Zr50B34K16 glass
functional: ML-DFT (r2SCAN)
remark: a learned potential made the glass; the modulus is about 15% above a fully relaxed glass's
tensile modulus: 54 GPa

Ge24As35Se41 glass
functional: ML-r2SCAN+rVV10
remark: a learned potential made the glass
tensile modulus: 22.7 GPa

71.8SiO2–16P2O5–12.2Sc2O3 glass (mol%)
functional: ML-r2SCAN+rVV10
remark: a learned potential made the glass
tensile modulus: 62 GPa

Ge27Ga46Sb27 glass
functional: ML-r2SCAN+rVV10
remark: a learned potential made the glass
tensile modulus: 63 GPa